Within ML-r²SCAN+rVV10, K2Ba5F12 (01-15) (R-3m, rhombohedral) is found to have a surface energy of 0.42 J/m2.

Within ML-PBEsol, the (101) surface of RuZnAl (Imma) is found to have a surface energy of 1.90 J/m2.

Within ML-r²SCAN, Cs2Zn3SnP4 (123) (Ibam, orthorhombic) is found to have a surface energy of 0.34 J/m2.

Within ML-r²SCAN, CoBeB (0001) (P-62m, hexagonal) is found to have a surface energy of 2.31 J/m2.